Approximate values from a learned model for materials that may not exist (not simulated directly).

ZrScB2 [R-3]; ML-r²SCAN; tensile modulus: 231 GPa
Na4Be3O5 [C2/c]; ML-r²SCAN; birefringence magnitude: 0.027